Estimates, from a fitted model

Among its properties, O2PrPt2 has an ML-estimated average atomic volume of 14.8 Å^3.